Machine-learning estimates, not calculations

Task: estimate the ML-predicted HSE06 result for the (Mn_i–P_O) defect complex in rhombohedral perovskite LaAlO3.
Answer: binding energy (positive if they attract) (P_O(-1) + Mn_i(+2) → P_O–Mn_i(+1)) 1.35 eV

Q: What does ML-estimated HSE06 give for Li on Ga's site next to Mg on Ga's site in zinc-blende GaP (space group F-43m)?
A: The binding energy (positive if they attract) (Fermi level at the valence band's top) is 0.39 eV.

Q: What does estimated HSE06 give for S on N's site next to interstitial C in wurtzite GaN (space group P63mc)?
A: The binding energy (positive if they attract) (between neutral defects) is 0.81 eV.

Q: What does estimated HSE06 give for the (Re_Mo–Nb_Mo) defect complex in 2H-MoS2 (space group P6_3/mmc)?
A: The binding energy (positive if they attract) (Nb_Mo(-1) + Re_Mo(+1) → Nb_Mo–Re_Mo(0)) is 0.35 eV.

Q: What does ML-estimated HSE06 give for Hf on Cd's site next to Ta on Cd's site in zinc-blende CdTe (space group F-43m)?
A: The binding energy (positive if they attract) (Fermi level at mid-gap) is -0.44 eV.

Q: What does ML-HSE06 give for B on Y's site next to W on Y's site in cubic Y2O3 (space group Ia-3)?
A: The binding energy (positive if they attract) (B_Y(-1) + W_Y(0) → B_Y–W_Y(-1)) is 1.25 eV.

Task: estimate the estimated HSE06 result for the (O_i–Cu_i) defect complex in β-Ga2O3.
Answer: binding energy (positive if they attract) (Cu_i(+2) + O_i(+1) → Cu_i–O_i(+3)) -0.54 eV

Task: estimate the surrogate HSE06 result for the (Sc_Sn–F_O) defect complex in tetragonal rutile SnO2.
Answer: binding energy (positive if they attract) (F_O(+1) + Sc_Sn(-1) → F_O–Sc_Sn(0)) 0.84 eV

Q: What does estimated HSE06 give for the (Mg_Al–As_N) defect complex in w-AlN?
A: The binding energy (positive if they attract) (As_N(+1) + Mg_Al(0) → As_N–Mg_Al(+1)) is 1.61 eV.

Task: estimate the surrogate HSE06 result for the (Cr_i–Sn_Ti) defect complex in tetragonal SrTiO3 (space group I4/mcm).
Answer: binding energy (positive if they attract) (Sn_Ti(0) + Cr_i(+3) → Sn_Ti–Cr_i(+3)) -0.01 eV

Q: What does ML-predicted HSE06 give for the (N_i–Zn_Si) defect complex in diamond cubic Si (space group Fd-3m)?
A: The binding energy (positive if they attract) (Zn_Si(-1) + N_i(+1) → Zn_Si–N_i(0)) is 1.55 eV.

Q: What does ML-predicted HSE06 give for the complex formed by the vanadium interstitial and substitutional Ge on the Si site in HfSiO4 (space group I4_1/amd)?
A: The binding energy (positive if they attract) (Ge_Si(0) + vanadium_i(0) → Ge_Si–vanadium_i(0)) is 0.64 eV.

Task: estimate the ML-HSE06 result for Mo on Zn's site next to interstitial Co in wurtzite ZnO (space group P63mc).
Answer: binding energy (positive if they attract) (Mo_Zn(+1) + Co_i(+1) → Mo_Zn–Co_i(+2)) -0.43 eV

Q: What does surrogate HSE06 give for the (Cl_i–Ge_Al) defect complex in α-Al2O3?
A: The binding energy (positive if they attract) (Fermi level at the conduction band's bottom) is -0.08 eV.

Task: estimate the surrogate HSE06 result for the (Fe_Hf–F_O) defect complex in monoclinic HfO2 (space group P2_1/c).
Answer: binding energy (positive if they attract) (F_O(+1) + Fe_Hf(0) → F_O–Fe_Hf(+1)) 0.18 eV

Task: estimate the ML-predicted HSE06 result for interstitial Co next to interstitial F in rutile TiO2 (space group P42/mnm).
Answer: binding energy (positive if they attract) (Co_i(+1) + F_i(-1) → Co_i–F_i(0)) 0.2 eV

Task: estimate the estimated HSE06 result for the (Mn_i–La_W) defect complex in 2H-WS2.
Answer: binding energy (positive if they attract) (Fermi level at the valence band's top) 1.01 eV

Q: What does ML-estimated HSE06 give for the (v_Zr–Sc_Zr) defect complex in baddeleyite (ZrO2)?
A: The binding energy (positive if they attract) (Sc_Zr(-1) + v_Zr(-4) → Sc_Zr–v_Zr(-5)) is -0.57 eV.

Q: What does ML-HSE06 give for Be on In's site next to a vacancy of O in bixbyite In2O3 (space group Ia-3)?
A: The binding energy (positive if they attract) (Fermi level at mid-gap) is 1.74 eV.

Task: estimate the ML-predicted HSE06 result for the (Be_i–C_As) defect complex in zinc-blende GaAs.
Answer: binding energy (positive if they attract) (C_As(-1) + Be_i(0) → C_As–Be_i(-1)) 0.55 eV

Q: What does surrogate HSE06 give for As on Si's site next to Sr on Ge's site in zinc-blende SiGe (space group F-43m) (an ordered alloy)?
A: The binding energy (positive if they attract) (As_Si(+1) + Sr_Ge(0) → As_Si–Sr_Ge(+1)) is 0.78 eV.

Q: What does estimated HSE06 give for the (F_C–Cl_C) defect complex in 4H-SiC?
A: The binding energy (positive if they attract) (between neutral defects) is 1.91 eV.

Task: estimate the surrogate HSE06 result for the (Y_Si–C_Si) defect complex in alpha-quartz SiO2 (space group P3_221).
Answer: binding energy (positive if they attract) (C_Si(0) + Y_Si(0) → C_Si–Y_Si(0)) 1.52 eV

Q: What does surrogate HSE06 give for the (P_C–Ga_C) defect complex in cubic diamond (C)?
A: The binding energy (positive if they attract) (Fermi level at mid-gap) is -0.34 eV.

Q: What does ML-predicted HSE06 give for the (Fe_i–Bi_Ge) defect complex in diamond-cubic Ge?
A: The binding energy (positive if they attract) (Bi_Ge(+1) + Fe_i(+1) → Bi_Ge–Fe_i(+2)) is -0.25 eV.

Q: What does ML-HSE06 give for the (Fe_i–Si_P) defect complex in cubic InP (space group F-43m)?
A: The binding energy (positive if they attract) (Si_P(-1) + Fe_i(+1) → Si_P–Fe_i(0)) is 0.57 eV.

Q: What does ML-estimated HSE06 give for the (Y_La–C_La) defect complex in hexagonal La2O3 (space group P-3m1)?
A: The binding energy (positive if they attract) (C_La(+3) + Y_La(0) → C_La–Y_La(+3)) is 0.48 eV.

Q: What does ML-HSE06 give for Be on Ca's site next to interstitial Mn in CaF2 (space group Fm-3m)?
A: The binding energy (positive if they attract) (Be_Ca(0) + Mn_i(-1) → Be_Ca–Mn_i(-1)) is 1.85 eV.

Task: estimate the estimated HSE06 result for the (H_i–Mg_Zn) defect complex in InGaZnO4 (space group P2/m) (an ordered alloy).
Answer: binding energy (positive if they attract) (Mg_Zn(0) + H_i(+1) → Mg_Zn–H_i(+1)) 0.03 eV

Task: estimate the ML-predicted HSE06 result for the (Fe_B–Be_B) defect complex in cubic BAs.
Answer: binding energy (positive if they attract) (Be_B(-1) + Fe_B(+1) → Be_B–Fe_B(0)) 0.53 eV

Task: estimate the surrogate HSE06 result for the (Re_Zr–N_O) defect complex in ordered Hf0.5Zr0.5O2 (space group Pc) (an ordered alloy).
Answer: binding energy (positive if they attract) (Fermi level at the host's own trapped hole's level) -1.8 eV

Q: What does ML-HSE06 give for the (Se_O–Cl_O) defect complex in MgO (space group Fm-3m)?
A: The binding energy (positive if they attract) (Fermi level at the valence band's top) is -0.55 eV.